The numbers that follow are not calculations or measurements: all are machine-learned estimates of what the specified method would give. Some random noise has been added.

Note on a complex of one N atom in place of a host As atom and the Nb_i defect at nearest-neighbour separation in InGaAs2: pair binding strength (energy by which the neutral pair lies below its separate neutral constituents) with ML-HSE06 is 1.5 eV.
Method: ML-HSE06; property: pairwise binding energy; structure: a defect pair in C with Ru substituting for C next to one Zn atom in an interstitial position (remark: all defects neutral); value: 3.8 eV.
Here the binding energy (drop in energy from two distant neutral defects to one neutral pair) for Si3N4 (P63/m) with an extra Zn atom between lattice sites sitting right next to the C-on-N substitution is given by ML-HSE06 as about 5.0 eV.
For a system consisting of one Si atom in place of a host O atom with Ba on the Ti sublattice as its nearest neighbour in anatase TiO2 (remark: all defects neutral), the ML-HSE06 defect-defect binding energy is 3.3 eV.
Using ML-HSE06, we find that the neutral-state binding energy for monolayer WS2 with substitutional Al on the W site sitting right next to the As-on-S substitution is about 0.5 eV.
The value we adopt for the ML-HSE06 pair stabilization energy (energy saved by combining two neutral defects into a neutral complex) of the nearest-neighbour configuration of the Cr-on-W substitution and Pd substituting for W in monolayer WSe2 is 0.9 eV.
